Estimated by a model fitted to DFT

{"formula": "orthorhombic Bi2O2S(021) with a hexagonal Ru(0001) overlayer", "xc": "ML-r2SCAN+rVV10", "remark": "this method failed a lab check: work of separation", "work of interfacial separation [J/m²]": 1.58}
{"formula": "trigonal SiTe2(0001) with a cubic ScSe(100) overlayer", "xc": "ML-r2SCAN+rVV10", "work of interfacial separation [J/m²]": 1.27}
{"formula": "tetragonal Sr2ZnN2(001) with a β-Li3Sb(110) overlayer", "xc": "ML-r2SCAN+rVV10", "work of interfacial separation [J/m²]": 0.68}
{"formula": "orthorhombic Li2PdO2(001) with a trigonal HfS2(0001) overlayer", "xc": "ML-r2SCAN+rVV10", "work of interfacial separation [J/m²]": 0.44}
{"formula": "interface between TiAl(101) and MoSi-terminated Mo3Si(001)", "xc": "ML-r2SCAN+rVV10", "remark": "this method has passed no lab check, and failed one on pairs that react", "work of separation (WoS) [J/m²]": 3.8}
{"formula": "cubic RhSi(100) with a hexagonal ZrB2(10-11) overlayer", "xc": "ML-r2SCAN+rVV10", "work of interfacial separation [J/m²]": 3.6}
{"formula": "rhombohedral Sr2NBr(0001) with a tetragonal Nb5Se4(100) overlayer", "xc": "ML-r2SCAN+rVV10", "remark": "this method failed a lab check: work of separation", "work of interfacial separation [J/m²]": 0.63}
{"formula": "TaN(10-11) (P-6m2) with an α-Ti3SiC2(0001) overlayer", "xc": "ML-r2SCAN+rVV10", "work of interfacial separation [J/m²]": 4.06}
{"formula": "P-3m1 CaMg2As2(10-11) on P4mm PbTiO3(100)", "xc": "ML-r2SCAN+rVV10", "work of interfacial separation [J/m²]": 1.37}
{"formula": "Na(110) on TiB(210) (FeB structure)", "xc": "ML-r2SCAN+rVV10", "remark": "this method has passed no lab check, and failed one on pairs that react", "work of separation (WoS) [J/m²]": 1.25}
{"formula": "cubic IrP3(100) with an orthorhombic InS(100) overlayer", "xc": "ML-r2SCAN+rVV10", "work of interfacial separation [J/m²]": 0.48}
{"formula": "interface between V(110) and Mo-terminated Mo3Si(110)", "xc": "ML-r2SCAN+rVV10", "remark": "this method has passed no lab check, and failed one on pairs that react", "work of separation (WoS) [J/m²]": 5.35}
{"formula": "interface between Rh(001) and Ti5Si3(10−10)", "xc": "ML-r2SCAN+rVV10", "remark": "this method has passed no lab check, and failed one on pairs that react", "work of separation (WoS) [J/m²]": 5.6}
{"formula": "Pm-3m TiRu(110) on P63/mmc Nb4AlC3(0001)", "xc": "ML-r2SCAN+rVV10", "work of interfacial separation [J/m²]": 4.92}
{"formula": "cubic LiCl(100) with a cubic SrF2(111) overlayer", "xc": "ML-r2SCAN+rVV10", "work of interfacial separation [J/m²]": 0.51}
{"formula": "Pm-3m TmAu(110) on P6/mmm YGa2(0001)", "xc": "ML-r2SCAN+rVV10", "work of interfacial separation [J/m²]": 2.36}